Rough figures, taken from calculations and perturbed at random

m-HfO2, substitutional calcium impurity at the hafnium site complexed with a substitutional titanium impurity at the hafnium site / approximate HSE06 (remark: the host may rearrange around Ca_Hf–Ti_Hf(+1); the host may rearrange around Ca_Hf(0)) / binding energy for (Ca_Hf-Ti_Hf)^+ from Ca_Hf^0 + Ti_Hf^+ (energy released on pairing) 1.11 eV
alpha-Al2O3 (space group R-3c), substitutional calcium impurity at the aluminum site complexed with the aluminum vacancy / approximate HSE06 (remark: Ca_Al–v_Al(-4) may not be converged; Ca_Al–v_Al can rearrange into a lower defect; v_Al can rearrange into a lower defect) / binding energy for n-type limit, EF = Ec (energy released on pairing) -1.09 eV
4H-SiC (space group P63mc), Si on C's site next to a vacancy of C / approximate HSE06 (remark: Si_C–v_C can rearrange into a lower defect) / binding energy for (Si_C-V_C)^- from Si_C^0 + V_C^- (energy released on pairing) 1.37 eV
α-quartz O2Si (space group P3221), substitutional carbon impurity at the silicon site complexed with a sodium interstitial / approximate HSE06 (remark: the host may rearrange around C_Si–Na_i(-1); the host may rearrange around C_Si–Na_i(-2); some electrons of C_Si–Na_i(-2) may be the host's own; C_Si–Na_i can rearrange into a lower defect) / (2-/-) CTL below the CBM 0.36 eV